## Ca2AlCd3Te5As in I-4m2
ML-HSE06, on the structure from r2SCANh results
electronic permittivity in HSE06: 6.59

## Ba2SrO3 in Immm
ML-hybrid DFT (HSE06) results
electronic permittivity: 3.59

## KSn3As3 in Pnma
ML-hybrid DFT (HSE06) results
electronic permittivity: 11.1

## Zr3MoC4O12 in Pm
ML-r2SCANh results
electronic permittivity: 3.84

## ZnAl2P2S in Pca21
ML-hybrid DFT (HSE06) results
electronic permittivity: 6.55

## Ca2TiOF6 in Cc
ML-DFT (r2SCAN) results
electronic permittivity by r2SCAN: 2.56

## LiBi2F7 in R-3m
ML-DFT (r2SCAN) results
electronic permittivity by r2SCAN: 3.07

## KPbCl3 in Pnma
ML-r2SCAN and r2SCAN+rVV10 results
electronic permittivity: 3.39

## ordered Ba0.125Sr0.875O in P21
ML-DFT (r2SCAN) results
electronic permittivity by r2SCAN: 3.53

## BaHf4V6S3O30 in C2/c
ML-r2SCAN+U and HSE06 results
electronic permittivity: 3.33

## PrYO2(CN2) in P3m1
ML-DFT (r2SCAN) results
electronic permittivity: 3.87

## BaZr(PO4)2 in C2/m
ML-DFT (r2SCAN) results
electronic permittivity: 2.88

## Sr4Ge2As2Pb3O14 in P3m1
ML-r2SCAN and HSE06 results
electronic permittivity: 4.01

## Sr2Rh7O8F9 in Cmc21
ML-r2SCAN and r2SCAN+rVV10 results
electronic permittivity: 6.59

## KNaBaEuH6 in F-43m
ML-DFT (r2SCAN) results
electronic permittivity by r2SCAN: 4.16

## SrCuGe4O10 in P4/ncc
ML-r2SCAN and HSE06 results
electronic permittivity: 2.96